Surrogate-model predictions

silicon-I, Ge_Si–Pt_Si pair; ML-estimated HSE06; binding energy (positive if they attract) (Ge_Si(0) + Pt_Si(+2) → Ge_Si–Pt_Si(+2)): 0.01 eV
4H-silicon carbide, Sn_C–F_i pair; estimated HSE06; binding energy (positive if they attract) (Sn_C(0) + F_i(-1) → Sn_C–F_i(-1)): 0.51 eV
monoclinic gallium oxide, Cu_i–H_i pair; ML-estimated HSE06; binding energy (positive if they attract) (Cu_i(+1) + H_i(+1) → Cu_i–H_i(+2)): -0.15 eV
HfO2 in Pca21, Al on Hf's site next to interstitial F; surrogate HSE06; binding energy (positive if they attract) (Al_Hf(0) + F_i(0) → Al_Hf–F_i(0)): 1.5 eV
monoclinic ZrO2 in P21/c, interstitial Cr next to interstitial N; ML-estimated HSE06; binding energy (positive if they attract) (Cr_i(+2) + N_i(+1) → Cr_i–N_i(+3)): 0.36 eV
zincite (zinc oxide), Ag_Zn–Cl_i pair; surrogate HSE06; binding energy (positive if they attract) (Ag_Zn(0) + Cl_i(+1) → Ag_Zn–Cl_i(+1)): 0.49 eV
wurtzite gallium nitride in P6_3mc, Ga_N–F_i pair; ML-HSE06; binding energy (positive if they attract) (between neutral defects): 2.63 eV